1. HfZr2PdAu2In3 (space group Amm2): ML-r²SCAN reflectance R(λ_dip) 47.6 %